Surrogate-model predictions

With ML-predicted HSE06, we obtain for an interstitial Na atom with a vacancy left by a missing O atom as its nearest neighbour in HfO2 (Pca21) an energy lowering upon pairing, v_O(0) + Na_i(+1) → v_O–Na_i(+1) of 0.57 eV.
Calculations on the Ca_Be-Cr_i complex in bromellite (BeO) with ML-estimated HSE06 yield a binding energy, neutral complex from neutral partners of 0.7 eV.
With ML-predicted HSE06, we obtain for substitutional Ge on the Mg site as a nearest neighbour of Sc occupying one Mg site in periclase (MgO) an energy lowering upon pairing, Ge_Mg(-2) + Sc_Mg(+1) → Ge_Mg–Sc_Mg(-1) of 1.29 eV.
With ML-estimated HSE06, we obtain for the 1NN complex of Sr occupying one Si site with the Nb_Si substitutional defect in beta-Si3N4 a binding energy (attraction positive) for Nb_Si(0) + Sr_Si(-2) → Nb_Si–Sr_Si(-2) of 0.49 eV.
Calculations on substitutional Fe on the Ga site immediately neighbouring Ta substituting for Ga in wurtzite GaN with ML-HSE06 yield an energy lowering upon pairing, Fe_Ga(0) + Ta_Ga(+1) → Fe_Ga–Ta_Ga(+1) of 0.91 eV.
With ML-predicted HSE06, we obtain for a nearest-neighbor pair of a F interstitial and a C vacancy in 4H-SiC a charge-neutral pair binding energy of 4.31 eV.
With estimated HSE06, we obtain for Ca on Cu's site next to O on Cu's site in cuprite Cu2O a binding energy for all-neutral constituents of 2.38 eV.
With ML-estimated HSE06, we obtain for a single Ni interstitial directly beside a single Ru atom replacing Si in diamond cubic Si (Fd-3m) a binding energy (positive if they attract) (between neutral defects) of 0.32 eV.
With ML-predicted HSE06, we obtain for an interstitial Na atom and one Ta atom in place of a host Zr atom side by side in baddeleyite (ZrO2) a reaction energy gain for Ta_Zr(0) + Na_i(+1) → Ta_Zr–Na_i(+1) of 0.15 eV.
With estimated HSE06, we obtain for the Te-on-O substitution as a nearest neighbour of the Sn_Si substitutional defect in α-quartz SiO2 a neutral complex dissociation energy of 0.67 eV.
With ML-predicted HSE06, we obtain for Zr at a site normally held by W paired with a single Si atom replacing W at nearest-neighbour distance in tungstenite (WS2) (P63/mmc) a pair binding energy at total charge -2 of 0.15 eV.
Calculations on interstitial H next to interstitial vanadium (V, which isn't a vacancy) in cubic Y2O3 (Ia-3) with ML-estimated HSE06 hybrid DFT yield a binding energy (positive if they attract) (H_i(-1) + vanadium_i(+2) → H_i–vanadium_i(+1)) of 1.19 eV.
Calculations on Bi on Ge's site next to interstitial K in germanium with ML-predicted HSE06 yield a binding energy with the Fermi level at the conduction band's bottom of 0.02 eV.
With surrogate HSE06, we obtain for Li occupying one Ga site and a single Be interstitial on neighbouring sites in zinc-blende GaAs (F-43m) a complex binding energy with E_F at mid-gap of 2.03 eV.
With ML-predicted HSE06, we obtain for Mg on Sc's site next to a vacancy of O in bixbyite Sc2O3 a binding energy (positive if they attract) (Mg_Sc(-1) + v_O(+1) → Mg_Sc–v_O(0)) of 0.46 eV.
Calculations on the 1NN complex of substitutional Zr on the In site with one W atom in place of a host In atom in zinc-blende InP with surrogate HSE06 yield a binding energy (positive if they attract) (W_In(0) + Zr_In(+1) + e⁻ → W_In–Zr_In(0)) of 0.12 eV.
Calculations on the Y_Zr-Cl_i complex in ZrSiO4 (I41/amd) with ML-estimated HSE06 yield a binding energy (positive if they attract) (Y_Zr(-1) + Cl_i(+1) → Y_Zr–Cl_i(0)) of 0.75 eV.
Calculations on a single Zn atom replacing C with a single Zn atom replacing C as its nearest neighbour in diamond with ML-predicted HSE06 yield a binding energy when E_F lies at the conduction band's bottom of -2.89 eV.
Calculations on the Mn_i defect paired with an extra Co atom between lattice sites at nearest-neighbour distance in c-In2O3 with surrogate HSE06 yield a fixed-charge binding energy for Co_i(+1) + Mn_i(0) → Co_i–Mn_i(+1) of 0.3 eV.
Calculations on a nearest-neighbor pair of Nb in place of one Zn atom and Ba in place of one Zn atom in zinc-blende ZnSe with ML-estimated HSE06 yield a fixed-charge binding energy (q = -1) of 0.05 eV.
With surrogate HSE06, we obtain for a Ge atom occupying an Al site next to a Mn_Al substitution in w-AlN a pair binding energy at total charge +2 of -0.46 eV.
Calculations on a single F atom replacing O paired with a single Co interstitial at nearest-neighbour distance in α-Al2O3 with ML-predicted HSE06 yield a stabilization energy of the pair in F_O(+1) + Co_i(+2) → F_O–Co_i(+3) of -0.78 eV.
Calculations on an extra O atom between lattice sites and N at a site normally held by O on neighbouring sites in β-Ga2O3 with ML-HSE06 yield a binding energy of the pair in charge state +2 of 1.64 eV.
Calculations on the Mg_Ti-Cl_i complex in rutile TiO2 (P42/mnm) with ML-estimated HSE06 yield a charge-conserving binding energy for Mg_Ti(-2) + Cl_i(0) → Mg_Ti–Cl_i(-2) of 0.33 eV.